{"compound": "ScRh₂H₂", "space_group": "Fddd", "system": "H–Rh antisite pair, charge: 0", "method": "ML-DFT-r2SCAN", "energy cost of swapping two nearby atoms [eV]": 1.91}
{"compound": "Ca₂Mg₁₅Ti₁₃O₄₃", "space_group": "Cmce", "method": "ML-DFT-r2SCAN", "predicted VBM–CBM gap [eV]": 3.74}